melt-quenched amorphous S29Ge48Se23 by ML-r2SCAN with HSE06's shift (remark: a learned potential made the glass; this method failed a lab check) => predicted Tauc gap 0.95 eV